Estimates, from a fitted model

# ML-estimated elastic constant C44 [GPa]; ML-estimated maximum zone-centre phonon frequency [cm⁻¹]
Tb4Al12Pd | 67 350
Mg₀.₁₆Nb₀.₈₄PbO₃ | 53 820
CaTlF₃ | 22 400
Nd₃DyGeO₈ | 56 720
Ca₄PtF₁₂ | 31 590
RbCdSb₄Au₂F₂₁ | 9 670
ZnC₀.₇₂₈O₀.₁₈₂ | 52 950
Au0.13Pd0.87 | 77 220
La₂₁Co₈Sn₇C₁₂ | 30 580
Ba(ClO₃)₂ | 10 1000
Li₁.₇₈₄Na₀.₁Ni₀.₀₃₈₄O [#225] | 55 650
WFe₇ | 120 320
AgH | 23 1100
Sc₀.₇W₀.₃ | 37 250
Ti₀.₃₂V₀.₆₈ | 32 300
EuAlFe | 29 300
Te₃P₂ | 22 330
Ti₀.₉Ta₀.₁ | 44 260
NAs₂ | 24 640
CeN₂ | 61 870
Cu₀.₃Fe₀.₇ | 76 290
La3ZrF13 | 27 530
Rb₂KBiCl₆ [#225] | 7.1 260
YNiMn₄Ge₂ | 65 290